Estimates for ideal, clean interfaces

Within ML-r2SCAN+rVV10, a Ni3N (11-21)/cubic TaN (100) stack is found to have a work of separation of 3.3 J/m².
Within ML-r2SCAN+rVV10, P63/mmc PtSb(10-10) on P4/mmm FePt(100) is found to have a work of separation of 2.63 J/m².
an ErMg (111)/RbPrSe2 (0001) stack was studied in ML-r2SCAN+rVV10 (remark: this method failed a lab check: work of separation), where its work of separation equals 0.4 J/m².
Within ML-r2SCAN+rVV10, a Mg (0001)/Ni3C (10-14) stack is found to have a work of separation of 2.79 J/m².
Within ML-r2SCAN+rVV10, Pmmn CuTe(001) on R-3m KErS2(0001) (remark: this method failed a lab check: work of separation) is found to have a work of separation of 0.24 J/m².
Within ML-r2SCAN+rVV10, a Zr3AlN (010)/PbSe (100) stack (remark: this method failed a lab check: work of separation) is found to have a work of separation of 2.65 J/m².
Within ML-r2SCAN+rVV10, a NdPt2 (110)/Ni3S2 (10-11) stack is found to have a work of separation of 2.07 J/m².
a Nd2O3 (0001)/CaWO4 (112) stack was studied in ML-r2SCAN+rVV10, where its work of separation equals 1.18 J/m².
Cmc21 MoP2(111) on P-6m2 NbN(10-10) was studied in ML-r2SCAN+rVV10, where its work of separation equals 1.31 J/m².
a ZnO2H2 (010)/Na3P (10-10) stack was studied in ML-r2SCAN+rVV10, where its work of separation equals 1.21 J/m².
Fm-3m ZrN(100) on Fm-3m Cs2ZrCl6(100) was studied in ML-r2SCAN+rVV10 (remark: this method failed a lab check: work of separation), where its work of separation equals 0.3 J/m².
I4/mcm CuAl2(101) on P-62m Pt2Ge(11-21) was studied in ML-r2SCAN+rVV10, where its work of separation equals 3.24 J/m².
Within ML-r2SCAN+rVV10, Pm-3m ZrRu(111) on P-3m1 BaMg2As2(0001) (remark: this method failed a lab check: work of separation) is found to have a work of separation of 2.97 J/m².
Within ML-r2SCAN+rVV10, a W5Si3 (101)/CoAl (110) stack is found to have a work of separation of 3.99 J/m².
Within ML-r2SCAN+rVV10, an YRh2 (110)/InAs (110) stack (remark: this method failed a lab check: work of separation) is found to have a work of separation of 2.33 J/m².
Within ML-r2SCAN+rVV10, R-3m B(10-11) on P63/mmc AgCoO2(0001) is found to have a work of separation of 2.24 J/m².